# Estimates from a network trained on simulations for possibly hypothetical materials

Q: What does ML-DD-RSH-CAM give for Vac$_\text{S}$ in GeS$_{4}$Sn (space group I$\bar{4}$) (remark: further charges may be stable)?
A: The acceptor ionization energy (0/-) is 2.93 eV.